Approximate values from a learned model (not simulated directly):

Pb₂Be₈AlTaO₁₄ in Pmc2₁, no. 26, temp. 300 K by ML-r²SCAN → isochoric heat capacity 2.72 MJ/(m³ K)
Ca2Zr4Ga6PtO15 in P4/mmm, at 300 K by ML-r²SCAN → isochoric heat capacity 2.52 MJ/(m³ K)
CaAs in P6̄2m, no. 189, temp. 300 K by ML-r2SCAN+rVV10 → isochoric heat capacity 1.50 MJ/(m³ K)
K₃Y₄Ti₂Re₃O₂₂ in Cmcm, no. 63, temp. 300 K by ML-r²SCAN → isochoric heat capacity 2.19 MJ/(m³ K)
Sr₄La₂O₉ in P3̄c1, no. 165, temp. 300 K by ML-r²SCAN → isochoric heat capacity 2.10 MJ/(m³ K)
CaMgBe₄P₄ in P3̄m1, no. 164, temp. 300 K by ML-r²SCAN → isochoric heat capacity 2.24 MJ/(m³ K)
Ba₂PbS₃O₁₁ in Cmcm, no. 63, temp. 300 K by ML-r²SCAN → isochoric heat capacity 1.84 MJ/(m³ K)
CaIn₄Se₇ in C2, no. 5, temp. 300 K by ML-r²SCAN → isochoric heat capacity 1.29 MJ/(m³ K)
Mg₃HgSe₄ in P4̄3m, no. 215, temp. 300 K by ML-r²SCAN → isochoric heat capacity 1.43 MJ/(m³ K)
YBiS₃ in P2₁/m, no. 11, temp. 300 K by ML-r2SCAN+rVV10 → isochoric heat capacity 1.46 MJ/(m³ K)
PbAtBr2 in C2/m, at 300 K by ML-r2SCAN+rVV10 → isochoric heat capacity 1.07 MJ/(m³ K)
Be2Si2Sb3P in C2, at 300 K by ML-r²SCAN → isochoric heat capacity 1.55 MJ/(m³ K)
KLaCdS₃ in P4̄, no. 81, temp. 300 K by ML-r2SCAN+rVV10 → isochoric heat capacity 1.45 MJ/(m³ K)
Sr₄V₂Co₃BO₁₃ in Amm2, no. 38, temp. 300 K by ML-r2SCAN+U → isochoric heat capacity 2.70 MJ/(m³ K)
BaSrAlSiN in P21/m, at 300 K by ML-r2SCAN+rVV10 → isochoric heat capacity 1.48 MJ/(m³ K)
BaInGe₂S₅ in Fdd2, no. 43, temp. 300 K by ML-r2SCAN+rVV10 → isochoric heat capacity 1.47 MJ/(m³ K)
beryllium arsenide in P4̄m2, no. 115, temp. 300 K by ML-r2SCAN+rVV10 → isochoric heat capacity 2.32 MJ/(m³ K)
TlEuAsS₃ in P2₁/c, no. 14, temp. 300 K by ML-r2SCAN+rVV10 → isochoric heat capacity 1.52 MJ/(m³ K)
Na4CrO5 in P1, at 300 K by ML-r2SCAN+U → isochoric heat capacity 2.47 MJ/(m³ K)
cadmium phosphorus triselenide in R3̄, no. 148, temp. 300 K by ML-r2SCAN+rVV10 → isochoric heat capacity 1.52 MJ/(m³ K)
Ca₁₄O₁₅ in P1̄, no. 2, temp. 300 K by ML-r2SCAN+U → isochoric heat capacity 2.49 MJ/(m³ K)
Li2YCdGaF10 in P-31c, at 300 K by ML-r²SCAN → isochoric heat capacity 2.85 MJ/(m³ K)
Gd₂O₂(CaN₂) in P3̄m1, no. 164, temp. 300 K by ML-r²SCAN → isochoric heat capacity 2.36 MJ/(m³ K)
RbSc₂F₇ in Cmmm, no. 65, temp. 300 K by ML-r²SCAN → isochoric heat capacity 2.40 MJ/(m³ K)
Sc₆Nb₂VP₃O₂₄ in C2/c, no. 15, temp. 300 K by ML-r²SCAN → isochoric heat capacity 2.53 MJ/(m³ K)
Mg₃CuSe₄ in P4̄3m, no. 215, temp. 300 K by ML-r2SCAN+rVV10 → isochoric heat capacity 1.56 MJ/(m³ K)
MgScRhO₄ in P4₁22, no. 91, temp. 300 K by ML-r²SCAN → isochoric heat capacity 2.68 MJ/(m³ K)
YZnF₅ in C2/c, no. 15, temp. 300 K by ML-r²SCAN → isochoric heat capacity 2.52 MJ/(m³ K)
Dy₂O₂Se in R3, no. 146, temp. 300 K by ML-r²SCAN → isochoric heat capacity 2.03 MJ/(m³ K)
CaMgFeRhO₅ in P2₁, no. 4, temp. 300 K by ML-r²SCAN → isochoric heat capacity 2.94 MJ/(m³ K)
lithium trihydrogen selenite in Pc, no. 7, temp. 300 K by ML-r²SCAN → isochoric heat capacity 2.27 MJ/(m³ K)
BaCa₄Co₂N₄ in P4/ncc, no. 130, temp. 300 K by ML-r²SCAN → isochoric heat capacity 1.90 MJ/(m³ K)